Estimates, from a fitted model

The accepted ML-estimated volume per atom of Si4H2P2OBr4 is 24.3 Å^3.
MoBi14O24 / ML-estimated atomic volume / 16.26 Å³
V9Os2BP, ML-estimated atomic volume: 12.45 Å³ (RT)
Rb4Zr9S9 [P-1, no. 2] has a room-temperature ML-estimated volume per atom of 23.4 Å³.